Output of a DFT surrogate for known or invented materials (not calculations)

1. Cr(110) on YVO4(100): ML-r2SCAN+rVV10 (remark: this method failed a lab check) interface separation energy 1.51 J m⁻²
2. Co(0001) on Ta-terminated Ta2N(10−11): ML-r2SCAN+rVV10 (remark: this method failed a lab check) interface separation energy 4.69 J m⁻²
3. Sb(0001) on GaPO4(01−12) (berlinite structure): ML-r2SCAN+rVV10 (remark: this method failed a lab check) interface separation energy 0.29 J m⁻²
4. CuPd(110) on Al-terminated LiAlO2(101): ML-r2SCAN+rVV10 (remark: this method failed a lab check) interface separation energy 1.41 J m⁻²